Provenance: each value below was estimated by a machine-learned model emulating the named method, and none was calculated or measured. Some random noise has been added.

Our estimated HSE06 estimate of the Eb for neutral pair from neutral constituents (positive = bound) for La on Si's site next to O on Si's site in diamond cubic Si (Fd-3m) is 3.59 eV.
Turning to the NiSi (MnP type)/SiGe(110) heterointerface hosting interstitial lithium (remark: an idealized interface), the estimated r2SCAN segregation energy amounts to -0.51 eV.
Here the pairing energy (> 0 is attractive) for neutral pair from neutral constituents for a sulfur–lithium defect pair (SO–LiCu) in cuprite Cu2O is given by estimated HSE06 as 0.1 eV.
With exchange and correlation described by estimated r²SCAN+rVV10, the relaxed adhesion energy (work per area to split the interface, minimized over which surface keeps the impurity) for the Cu3Au(111)/CaF2(111) (fluorite type) junction incorporating a sheet density of 1.2e15 sulfur atoms per cm² (remark: this method failed a lab check: a work of adhesion's change between two substrates) is about 0.4 J/m^2.
Estimated HSE06 puts the binding energy (positive if they attract) (between neutral defects) for Pd<sub>Zn</sub>-Ca<sub>Zn</sub> in zinc blende ZnS at 0.4 eV.
This section concerns Si on Ti's site next to interstitial Cu in tetragonal SrTiO3 (I4/mcm), whose binding energy Eb (energy cost of separating the pair) for neutral defects in estimated HSE06 is 0.4 eV.
Q: What is the estimated HSE06 binding energy of the complex (neutral defects, positive if bound) for a defect pair of a gold substitutional on silicon and a silicon vacancy defect in zincblende SiGe (ordered alloy phase)? A: about 1.64 eV.
Property: total binding energy (fully separated minus clustered, neutral charge states throughout); system: the S2Sb2V cluster in diamond cubic Si (#227); estimated HSE06 value: 9.03 eV.
Estimated HSE06 | N(O)–Si(Ge) in rutile germanium dioxide | binding energy (positive if they attract) (between neutral defects) | 0.0 eV
The estimated r2SCAN prediction for the solute segregation energy (energy with the dopant at its preferred interface site less that with it in the semiconductor) of germanium on the Si sublattice at the interface of ErSb (rock salt) on Si(110) (remark: an idealized interface) is about -0.07 eV.
